Machine-learning estimates for possibly hypothetical materials (not first-principles results).

[ML-DFT-r2SCAN] CrMoO5 [P-1], neutral O vacancy, O-rich: formation energy E_f = 2.01 eV
[ML-r²SCAN+rVV10 with HSE06 band edges] orthorhombic PdS2(001) with an orthorhombic antiperovskite Ba3GeO(010) overlayer: barrier height for holes going from the film to the substrate = 0.54 eV
[ML-DFT-r2SCAN] Y3Cu4P4O2 [P21/m]: average linear thermal expansivity at T = 300 K = 12.6 ppm/K
[ML-r²SCAN+rVV10 with HSE06 band edges] pyrite-type PdAs2(111) deposited on rhombohedral Sb2Te3(0001) (remark: this method failed a lab check): E_c − E_F at the interface = -0.17 eV
[ML-r²SCAN with HSE06 band edges] VNi2Ga on AlN(000-1) (remark: this method failed a lab check): E_c − E_F at the interface = 2.75 eV
[ML-r²SCAN+rVV10 with HSE06 band edges] W(100)/ML PbI2 junction (remark: this method failed a lab check): E_c − E_F at the interface = 1.17 eV
[ML-DFT-HSE06] K2MoBr5Cl [P-1]: estimated band gap = 1.16 eV
[ML-r²SCAN+rVV10] amorphous Hf57Y43 oxide (remark: a learned potential made the glass): Young's modulus of elasticity = 133 GPa
[ML-r²SCAN+rVV10 with HSE06 band edges] Fd-3m ZnFe2O4(100) on Fm-3m Mg2Ge(111): barrier height for holes going from the film to the substrate = -1.95 eV
[ML-DFT-r2SCAN] V4Mn5Cr [P4/mmm]: bulk modulus K = 88 GPa
[ML-r²SCAN+rVV10] two-layer ZnBr2 (remark: this method failed a lab check): W_sep = 0.189 J/m^2
[ML-DFT-r2SCAN] AcScS3 [R3c], at 300 K: lattice thermal conductivity κ_l in the absence of isotopic disorder = 2.17 W/(m K)
[ML-r²SCAN+rVV10] non-crystalline La0.46Ga0.12Se0.42 (remark: a learned potential made the glass): Young's modulus of elasticity = 49.1 GPa
[ML-HSE06 + SOC] interface of In0.375Ga0.625As0.375Sb0.625 with Al0.625Ga0.375As0.5P0.5, coherently strained to (001)-oriented GaSb (remark: this method failed a lab check): barrier height for holes going from the first layer to the second layer = 0.51 eV
[ML-DFT-HSE06] B2Si2O7 [C2/m], Hf(B) defect (remark: further charges may be stable): (+1/0) CTL above the VBM = 5.89 eV
[ML-DFT-HSE06] AlGa3Fe4O14 [Amm2]: clamped-ion dielectric permittivity ε(∞) = 6.09
[ML-r²SCAN+rVV10] Na7Si30Se36 [P2/c]: bulk modulus K = 28.6 GPa
[ML-DFT-r2SCAN] SiO2/HfO2 (amorphous, oxide dipole layer with Nd/Al = 50/50) (remark: a learned potential made the glass; this method failed a lab check; the HfO2 is largely crystalline): ΔV_th = -0.307 V
[ML-r²SCAN+rVV10] antiperovskite Ti3AlN(100)/orthorhombic CoAsS(010) stack (remark: this method failed a lab check): ideal work of separation = 2.56 J/m^2
[ML-DFT-r2SCAN] HfTi2Si6 [Cmcm], (1 3 3) surface: surface energy σ = 1.69 J/m^2
[ML-r²SCAN+rVV10 on a learned potential's paths] Y3Sb2Te [Immm], Y vacancy diffusion, path: the easiest: migration barrier E_m = 2.19 eV
[ML-HSE06 + SOC] Ge/In0.4375Ga0.5625As0.9375P0.0625 on GaAs(001) (remark: this method failed a lab check): barrier height for holes going from the first layer to the second layer = 0.41 eV
[ML-r²SCAN+rVV10 with HSE06 band edges] monoclinic NbSe3(001) deposited on monoclinic NdCuS2(001) (remark: this method failed a lab check; 4f levels left out): E_c − E_F at the interface = 1.09 eV
[ML-DFT-r2SCAN] RbLiBeF4 [Cmmm] (remark: without LO-TO splitting): ω_max(Γ) = 879 cm-1
[ML-DFT-r2SCAN] ZrMn4Ni15 [P4/mmm]: plasma frequency = 3.67 eV
[ML-DFT-r2SCAN] Cu3GeO5 [P41212], (2 0 1) surface: surface energy σ = 1.08 J/m^2
[ML-r²SCAN+rVV10] Tl3NpPu2Te6 [C2/m]: estimated band gap = 0.49 eV
[ML-r²SCAN+rVV10] Cs3BiS3 [P213], temperature: 300: directionally averaged lattice thermal conductivity κ_l at 300 K for a monoisotopic composition (Peierls–Boltzmann equation, r2SCAN) = 0.282 W/(m K)
[ML-DFT-r2SCAN] Sc3BeCSb2 [P4/mmm], (211) surface: work function Φ = 3.64 eV
[ML-DFT-r2SCAN] SiO2/HfO2 (amorphous, oxide dipole layer with Bi/U = 50/50) (remark: a learned potential made the glass; this method failed a lab check; the HfO2 is largely crystalline): ΔV_th = -0.387 V
[ML-r²SCAN with HSE06 band edges] ZnO2 [Pa-3], N(O) defect (remark: further charges may be stable): (0/-1) CTL above the VBM = 2.06 eV
[ML-DFT-r2SCAN] Zr2Ti2RhO [P-3], (0001) surface: surface energy σ = 1.80 J/m^2